Values estimated by a neural network for materials that may not exist:

When amorphous Y67Al13Cu13Si7 oxide is calculated with ML-r2SCAN+rVV10 (remark: a learned potential made the glass), the average nearest-neighbor bond length is 2.205 Å. We ran ML-r2SCAN+rVV10 on Hf16.2Zr8.1Te6.4La3O66.2 glass (remark: a learned potential made the glass) and found that its average nearest-neighbor bond length is 2.139 Å. When amorphous Al56Ta31Ti13 oxide is calculated with ML-r2SCAN+rVV10 (remark: a learned potential made the glass), the average nearest-neighbor bond length is 1.882 Å. When AlLaON glass (33.8 at.% Al, 9 at.% La, 43.5 at.% O and 13.7 at.% N) is calculated with ML-r2SCAN+rVV10 (remark: a learned potential made the glass), the average nearest-neighbor bond length is 2.041 Å. When ZTO glass (Zn:Sn = 69:31) is calculated with ML-r2SCAN+rVV10 (remark: a learned potential made the glass), the average nearest-neighbor bond length is 2.023 Å. When (Ti0.65Si0.35)O2 glass is calculated with ML-r2SCAN+rVV10 (remark: a learned potential made the glass), the average nearest-neighbor bond length is 1.818 Å. We ran ML-r2SCAN+rVV10 on amorphous Hf43Ti25La25B7 oxide (remark: a learned potential made the glass) and found that its average nearest-neighbor bond length is 2.168 Å. When Zr15W12.6Al1.8O70.6 glass is calculated with ML-r2SCAN+rVV10 (remark: a learned potential made the glass), the average nearest-neighbor bond length is 1.999 Å.